Machine-learning estimates, not calculations

* wurtzite gallium(III) nitride, interstitial tungsten (W$_{i}$) diffusion, q = +6: ML-predicted DFT-r2SCAN migration barrier 2.12 eV
* wurtzite aluminium nitride, sodium–beryllium defect pair (Na$_{Al}$–Be$_{i}$): surrogate DFT-HSE06 association energy for (Na$_{Al}$-Be$_{i}$) (q = -2) formed from Na$_{Al}$ (q = -2) + Be$_{i}$ (q = 0) (positive = bound) 0.57 eV
* 4H-carborundum, diffusion of the In$_{Si}$-V$_{Si}$ complex, q = +1: ML-DFT-HSE06 migration barrier 7.23 eV
* wurtzite beryllia (P6$_{3}$mc, no. 186), boron–potassium defect pair (B$_{Be}$–K$_{i}$): ML-estimated DFT-HSE06 (remark: shallow levels aren't counted) (0/2+) charge transition level above the VBM 6.18 eV
* monoclinic gallia, phosphorus–silicon defect pair (PGa–SiGa): surrogate DFT-HSE06 association energy for (P$_{Ga}$-Si$_{Ga}$) (q = +3) formed from P$_{Ga}$ (q = +2) + Si$_{Ga}$ (q = +1) (positive = bound) -0.48 eV
* baddeleyite-type hafnium dioxide, arsenic–silicon defect pair (AsHf–SiHf): ML-estimated DFT-HSE06 association energy for (As$_{Hf}$-Si$_{Hf}$) (q = -5) formed from As$_{Hf}$ (q = -3) + Si$_{Hf}$ (q = -2) (positive = bound) -0.41 eV
* hexagonal BN, B-site Na adjacent to B-site Cu: ML-estimated DFT-HSE06 (remark: shallow levels aren't counted) (3-/2-) charge transition level above the VBM 3.7 eV
* alpha-quartz silicon dioxide, nitrogen–zinc defect pair (NO–ZnSi): surrogate DFT-HSE06 association energy for neutral defects (positive = bound) 2.73 eV